Neural-network predictions for known or invented materials

Crystal	Space group	Case	Functional	Remark	Result
Li₆ZnSiP₂Se₉	Pmn2₁	C_Se defect, at the chemical potential limit most favorable to the defect	ML-r2SCAN with HSE06 band edges	further charges may be stable	formation energy ΔE_f with the Fermi level at the center of the bandgap 3.85 eV
Sr5Cr(PO4)6	R3	-	ML-r2SCAN+U	-	incompressibility 61 GPa
Ba₃Yb₄O₉	R3	-	ML-DFT (r2SCAN)	-	CBM effective mass 34 m₀
BaCaMnS3	Pnma	at 300 K	ML-r2SCAN+rVV10	-	k_L (no isotope scattering) 2.25 W/(m·K)